Machine-learning estimates, not calculations

a film of Pm-3m VTc(111) on Fm-3m LiCl(100) was studied in ML-r2SCAN+rVV10 (remark: this method failed a lab check: work of separation), where its work of separation equals 0.77 J/m².
a film of Cmcm InVO4(010) on Ibam Ba2ZnSb2(011) was studied in ML-r2SCAN+rVV10, where its work of separation equals 1.43 J/m².
Within ML-r2SCAN+rVV10, a film of C2/m NbAs2(20-1) on R-3 CrI3(0001) (remark: this method failed a lab check: work of separation) is found to have a work of separation of 0.4 J/m².
a film of P213 CoSi(110) on Fm-3m TiN(100) was studied in ML-r2SCAN+rVV10, where its work of separation equals 1.73 J/m².
Within ML-r2SCAN+rVV10, Bi(0001)/aluminium diboride-structured YB2(10−11) (remark: this method has passed no lab check, and failed one on pairs that react) is found to have a work of separation of 1.26 J/m².
a film of Pm-3m ThRh3(110) on P63/mmc MoSe2(0001) was studied in ML-r2SCAN+rVV10 (remark: this method failed a lab check: work of separation), where its work of separation equals 1.62 J/m².
Ir(111) on Ta2C(01−11) (anti-CdI2 structure) was studied in ML-r2SCAN+rVV10 (remark: this method has passed no lab check, and failed one on pairs that react), where its work of separation equals 5.01 J/m².
a film of Pm-3m HoTl(111) on P-3m1 CaMg2N2(0001) was studied in ML-r2SCAN+rVV10 (remark: this method failed a lab check: work of separation), where its work of separation equals 1.26 J/m².
Within ML-r2SCAN+rVV10, a film of P-43m Cu3VS4(110) on R-3c NdAlO3(11-20) is found to have a work of separation of 0.96 J/m².
Within ML-r2SCAN+rVV10, a film of Fm-3m Ni(111) on Pmmn TaNi3(010) is found to have a work of separation of 4.55 J/m².
Within ML-r2SCAN+rVV10, a film of Fm-3m NbN(100) on Fd-3m ZnAl2S4(100) (remark: this method failed a lab check: work of separation) is found to have a work of separation of 0.96 J/m².
Within ML-r2SCAN+rVV10, a film of Pm-3n W(110) on Pnma ScAlO3(001) (remark: this method failed a lab check: work of separation) is found to have a work of separation of 2.53 J/m².
a film of Fd-3m LaRh2(110) on P-3m1 Ti2O(0001) was studied in ML-r2SCAN+rVV10, where its work of separation equals 4.55 J/m².
a film of R-3m Ba3Nb2O8(0001) on P-3m1 Ba5Nb4O15(0001) was studied in ML-r2SCAN+rVV10, where its work of separation equals 1.62 J/m².
Within ML-r2SCAN+rVV10, a film of Pmc21 AlInN2(010) [wurtzite (10-10)] on I-42m NiSi3P4(100) is found to have a work of separation of 1.38 J/m².
a film of P4/mcc NbTe4(100) on Fm-3m HoTe(100) was studied in ML-r2SCAN+rVV10, where its work of separation equals 0.82 J/m².